Estimates for ideal, clean interfaces

compound  theory  remark  result
YB₁₂(100) (Fm3̄m) deposited on SrN₂O₆(100) (Pa3̄)  ML-estimated r²SCAN+rVV10  this method failed a lab check: work of separation  work of separation per unit area 1.63 J/m^2
Pm-3m Ti3AlC(100) on Pm-3m Ti3AlN(111)  ML-estimated r²SCAN+rVV10  -  work of separation per unit area 3.71 J/m^2
Ir(111) on TiSi(110) (FeB structure)  ML-estimated r²SCAN+rVV10  this method has passed no lab check, and failed one on pairs that react  interface separation energy 4.27 J/m^2
wurtzite-type GaN(101̄0)/Pb(111) interface  ML-estimated r²SCAN+rVV10  this method failed its lab check  interface separation energy 0.95 J/m^2